Machine-learning estimates, not calculations

With ML-estimated HSE06, we obtain for Te at a site normally held by O with substitutional Mo on the In site as its nearest neighbour in bixbyite In2O3 (remark: shallow levels aren't counted) a position of the +5/+3 level above the VBM of 0.47 eV.

With ML-predicted HSE06, we obtain for a Mg atom occupying a Be site beside Hf replacing a Be atom in wurtzite BeO (remark: shallow levels aren't counted) a transition level above valence band (0/-2) of 8.49 eV.